Values estimated by a neural network for possibly hypothetical materials (not calculations)

We ran ML-r²SCAN+rVV10 on a neutral sulfur vacancy in Ag2CdSiTe2S2 in No. 42 (at the S-rich extreme) and found that its E_form is 2.2 eV.